Machine-learning estimates, not calculations

Calculations on I41md NbAs(001) on C2/m In2Ge2O7(010) with ML-r2SCAN+rVV10 (remark: this method failed a lab check: work of separation) yield a work of separation per unit area of 2.94 J/m^2.

With ML-r2SCAN+rVV10, we obtain for tantalum(110) on top of B-ended molybdenum diboride (0001) (remark: this method has passed no lab check, and failed one on pairs that react) an interface separation energy of 6.12 J/m^2.

Calculations on a δ-ZnCl2(010)/cubic gallium phosphide (110) stack with ML-r2SCAN+rVV10 yield a work of separation per unit area of 0.59 J/m^2.

Calculations on F-43m ScPtSb(110) on F-43m ScAuSn(110) with ML-r2SCAN+rVV10 yield a work of separation per unit area of 3.25 J/m^2.

Calculations on Fm-3m TiN(100) on Fd-3m LaPt2(100) with ML-r2SCAN+rVV10 yield a work of separation per unit area of 1.76 J/m^2.

Calculations on a tetragonal tin(110)/orthorhombic tin monosulfide (100) stack with ML-r2SCAN+rVV10 (remark: this method failed a lab check: work of separation) yield a work of separation per unit area of 0.45 J/m^2.

Calculations on a tetragonal zinc cyanamide (100)/rhombohedral cesium oxide (10-14) stack with ML-r2SCAN+rVV10 yield a work of separation per unit area of 0.85 J/m^2.

With ML-r2SCAN+rVV10, we obtain for a fcc copper(111)/NaTl-type LiGa(111) stack a work of separation per unit area of 1.75 J/m^2.

Calculations on a body-centered tetragonal indium(110)/bcc molybdenum(110) stack with ML-r2SCAN+rVV10 yield a work of separation per unit area of 2.81 J/m^2.

Calculations on a tetragonal zirconium silicon selenide (001)/cubic scandium dodecaboride (100) stack with ML-r2SCAN+rVV10 yield a work of separation per unit area of 0.88 J/m^2.

With ML-r2SCAN+rVV10, we obtain for an orthorhombic titanium monosilicide (001)/tetragonal Ti3Ge(101) stack a work of separation per unit area of 3.18 J/m^2.

Calculations on a L21 Co2MnAl(110)/orthorhombic antimony trisulfide (100) stack with ML-r2SCAN+rVV10 (remark: this method failed a lab check: work of separation) yield a work of separation per unit area of 1.7 J/m^2.